# Surrogate-model predictions for real and hypothetical materials (not simulated directly)

Formula & Space group & System & Method & Remark & Result \\
\hline
cubic Al(110) on orthorhombic PdGe(111) & - & - & ML-r2SCAN+rVV10 & this method failed a lab check & W_sep 2.4 J/m^2 \\
ScAlCa11 & C2/m & - & ML-r²SCAN & - & E_f 0.0 eV per atom \\
Ba7Ta8O24 & P-3m1 & (01-14) facet & ML-r²SCAN & - & surface energy per unit area 1.2 J/m^2 \\
interface of Al0.3125In0.6875As with In0.4375Al0.4375Ga0.125As, coherently strained to (110)-oriented Hg0.1875Cd0.8125S & - & - & ML-HSE06 + SOC & this method failed a lab check & valence band offset ΔEv (positive if lower in In0.4375Al0.4375Ga0.125As) 0.1 eV \\
Ge3MoN4 & P-6m2 & (0001) facet & ML-r2SCAN+rVV10 & - & vacuum work function 4.8 eV \\
GeTaS4 homobilayer & - & - & ML-r2SCAN+rVV10 & this method failed a lab check & work of separation W_sep 0.31 J/m^2 \\
Rb2TiMo3O12 & P2/m & - & ML-r²SCAN & - & r2SCAN high-frequency relative permittivity 3.6 \\
Y4TiMnCuSe6 & Cm & - & ML-r²SCAN & - & predicted bandgap 0.1 eV \\
Sc2RhAl3Ge4 & P-4m2 & - & ML-r²SCAN & - & incompressibility 99 GPa \\
KTbGeS4 & P2_1 & - & ML-HSE06 & - & high-frequency relative permittivity 4.4 \\
Fd-3m ZrW2(110) on R3c BiFeO3(11-20) & - & - & ML-r2SCAN+rVV10 & this method failed a lab check & W_sep 4.4 J/m^2 \\
ScGa2 on Si(111), with segregated Hf & - & - & ML-r2SCAN with HSE06 band edges & this method failed a lab check & n-type Schottky barrier 0.2 eV \\
PtAuSn2 & P-3m1 & (01-12) facet & ML-RPBE & - & RPBE ΔE_ads(*N) 1.9 eV \\
ScGaSiO5 & Pnnm & - & ML-r2SCAN, quasi-harmonic to first order & - & direction-averaged linear expansion coefficient αL(300 K) computed with the r2SCAN functional 5 ×10⁻⁶ K⁻¹ \\
C7H11ClN2OS & C2 & - & ML-HSE06 & - & predicted bandgap 4.4 eV \\
ScMg2Ag & Cmcm & (001) facet & ML-r²SCAN & - & surface energy per unit area 1.1 J/m^2 \\
C14H6La8Si & Pbam & - & ML-r2SCAN+rVV10 & - & E_f -0.5 eV per atom \\
SrB3O & P4/mbm & (201) facet & ML-r²SCAN & - & surface energy per unit area 1.1 J/m^2 \\
GaAl4Sb5 & P3m1 & temperature: 300 & ML-r²SCAN & - & isotope-pure κph at T = 300 K, averaged over directions (BTE, r2SCAN) 37 W/(m K) \\
Pd6Ge2Sb & P-62m & (10-10) facet & ML-RPBE & - & RPBE ΔE_ads(*O) 1.5 eV \\
Sr2MgBiAs & Cmc21 & - & ML-GW (G0W0 from r2SCAN) & - & predicted bandgap 1.6 eV \\
CoGeF6 & R-3 & - & ML-HSE06 & - & high-frequency relative permittivity 2.2 \\
ZrGe3O7 & C2 & - & ML-r2SCAN+rVV10 & - & predicted bandgap 3.5 eV \\
Ag2MgSnS4 & I-4 & - & ML-r2SCAN+rVV10 & - & effective mass of a hole (m*h) 1.3 m_e \\